Surrogate-model predictions

I-43d Y2C3(100)/Pm-3m TmAu(100) junction
functional: ML-estimated r²SCAN+rVV10
work of separation: 2.74 J/m²

Pn-3m Cu2O(111) on P63/mmc LiO(0001)
functional: ML-estimated r²SCAN+rVV10
work of separation: 1.17 J/m²